Estimates from a network trained on simulations (not calculations)

BiFeO2S in P4mm by ML-r2SCAN -> largest shear piezoelectric modulus d 31 pC/N
Ba2Rh4Ge3Sb in #115 by ML-r2SCAN -> 450 nm reflectance 41 %